These calculated values have been blurred a little, so none is exact

We ran approximate HSE06 on Ca on La's site next to F on O's site in rhombohedral LaAlO3 [R-3c] and found that its binding energy Eb (Fermi level in the middle of the gap, positive if bound) is 0.18 eV.
When substitutional aluminum on the zinc site next to substitutional copper on the zinc site in wurtzite zinc(II) oxide is calculated with approximate HSE06, the ε(+/0) − Ev is 2.28 eV.
When nickel-vacancy-assisted migration of nickel-site indium in fcc nickel [No. 225] is calculated with approximate r2SCAN, the migration barrier for 3D percolation is 1.96 eV.
We ran approximate HSE06 on substitutional carbon on the silicon site next to substitutional zirconium on the silicon site in alpha-quartz silicon dioxide and found that its binding energy Eb (neutral defects, positive if bound) is 0.81 eV.
When substitutional copper on the gallium site next to interstitial lithium in zincblende gallium(III) arsenide [No. 216] is calculated with approximate HSE06, the ε(0/−) − Ev is 0.14 eV.
When substitutional carbon on the oxygen site next to substitutional titanium on the hafnium site in monoclinic hafnia is calculated with approximate HSE06 (remark: some electrons of C_O–Ti_Hf(-3) may be the host's own), the Ec − ε(2−/3−) is 0.74 eV.
We ran approximate HSE06 on arsenic on a lattice site next to platinum on a lattice site in c-silicon and found that its Ec − ε(0/−) is -0.21 eV.
We ran approximate HSE06 on substitutional carbon on the oxygen site next to substitutional germanium on the gallium site in monoclinic gallium(III) oxide and found that its ε(0/−) − Ev is 3.26 eV.